PdSb on Si(111), with segregated Ti
functional: ML-r2SCAN with HSE06 band edges
remark: this method failed a lab check
ΦBn: 0.5 eV

PdGa5 on CdTe(110)
functional: ML-r2SCAN with HSE06 band edges
remark: this method failed a lab check
ΦBn: 0.2 eV

LaNi3/Si(110) contact, with interfacial In
functional: ML-r2SCAN with HSE06 band edges
remark: this method failed a lab check
ΦBn: 0.5 eV

Ti2Pd3/GaN(0001) contact
functional: ML-r2SCAN with HSE06 band edges
remark: this method failed a lab check
ΦBn: 0.6 eV

HfNi2Si2 on H-terminated diamond(110)
functional: ML-r2SCAN with HSE06 band edges
remark: this method failed a lab check
ΦBn: 4.9 eV

LaPt5/CdZnTe2(110) contact
functional: ML-r2SCAN with HSE06 band edges
remark: this method failed a lab check
ΦBn: 0.6 eV

TiRu/Si(001) contact, with interfacial P
functional: ML-r2SCAN with HSE06 band edges
remark: this method failed a lab check
ΦBn: 0.4 eV

Pt2Si/Ge(110) contact
functional: ML-r2SCAN with HSE06 band edges
remark: this method failed a lab check
ΦBn: 0.6 eV

RhPb2/Ge(110) contact
functional: ML-r2SCAN with HSE06 band edges
remark: this method failed a lab check
ΦBn: 0.6 eV

Pd3Pb/AlGaN2(000-1) contact
functional: ML-r2SCAN with HSE06 band edges
remark: this method failed a lab check
ΦBn: 2.9 eV

TiGa3/Cd2SeTe(001) contact
functional: ML-r2SCAN with HSE06 band edges
remark: this method failed a lab check
ΦBn: 0.0 eV

MnNi3 on CdTe(001)
functional: ML-r2SCAN with HSE06 band edges
remark: this method failed a lab check
ΦBn: 0.5 eV

Y on AlGaN2(0001)
functional: ML-r2SCAN with HSE06 band edges
remark: this method failed a lab check
ΦBn: 1.0 eV

V2C/ZnO(10-10) contact
functional: ML-r2SCAN with HSE06 band edges
remark: this method failed a lab check
ΦBn: -0.1 eV

RhBi on AlGaSb2(110)
functional: ML-r2SCAN with HSE06 band edges
remark: this method failed a lab check
ΦBn: 0.5 eV

FeCo2Si/Si(001) contact, with interfacial S
functional: ML-r2SCAN with HSE06 band edges
remark: this method failed a lab check
ΦBn: 0.5 eV

Nb4N5/diamond(111) contact
functional: ML-r2SCAN with HSE06 band edges
remark: this method failed a lab check
ΦBn: 4.2 eV

PtIn2 on O-terminated diamond(111)
functional: ML-r2SCAN with HSE06 band edges
remark: this method failed a lab check
ΦBn: 4.3 eV

Ta/β-Ga2O3(010) contact
functional: ML-r2SCAN with HSE06 band edges
remark: this method failed a lab check
ΦBn: 0.2 eV

V3Ge/c-BN(110) contact
functional: ML-r2SCAN with HSE06 band edges
remark: this method failed a lab check
ΦBn: 3.1 eV

Mo3S4/CdZnTe2(110) contact
functional: ML-r2SCAN with HSE06 band edges
remark: this method failed a lab check
ΦBn: 0.8 eV

Ni3Sb/Ge(001) contact
functional: ML-r2SCAN with HSE06 band edges
remark: this method failed a lab check
ΦBn: 0.6 eV

ZrCu5/β-Ga2O3(100) contact
functional: ML-r2SCAN with HSE06 band edges
remark: this method failed a lab check
ΦBn: 0.2 eV

NbB2/4H-SiC(0001) contact
functional: ML-r2SCAN with HSE06 band edges
remark: this method failed a lab check
ΦBn: 0.4 eV